Estimates for ideal, clean interfaces

With ML-predicted r²SCAN+rVV10, we obtain for a SrPd5(10-10)/ThGe(100) stack an ideal work of separation (W_sep) of 3.25 J/m^2.
Calculations on Cmcm LaRh(001) on I41/a CaZnF4(001) with ML-predicted r²SCAN+rVV10 (remark: this method failed a lab check: work of separation) yield an ideal work of separation (W_sep) of 1.56 J/m^2.
With ML-predicted r²SCAN+rVV10, we obtain for Fm-3m Pb(100) on R-3c TeO3(01-12) (remark: this method failed a lab check: work of separation) an ideal work of separation (W_sep) of 2.65 J/m^2.
With ML-predicted r²SCAN+rVV10, we obtain for a MgWO4(010)/Ca2Si(100) stack an ideal work of separation (W_sep) of 0.95 J/m^2.
Calculations on an AlTi4N3(0001)/Ba2MgWO6(111) stack with ML-predicted r²SCAN+rVV10 (remark: this method failed a lab check: work of separation) yield an ideal work of separation (W_sep) of 1.88 J/m^2.
Calculations on a V3Ge(110)/Ir(111) stack with ML-predicted r²SCAN+rVV10 yield an ideal work of separation (W_sep) of 6.14 J/m^2.
Calculations on Al3Sc(111) on ZrO2(001) (baddeleyite structure) with ML-predicted r²SCAN+rVV10 (remark: this method failed a lab check: a work of adhesion's change between two substrates) yield a separation work of 1.54 J/m^2.
With ML-predicted r²SCAN+rVV10, we obtain for an YPd3(100)/PbF2(110) stack (remark: this method failed a lab check: work of separation) an ideal work of separation (W_sep) of 1.62 J/m^2.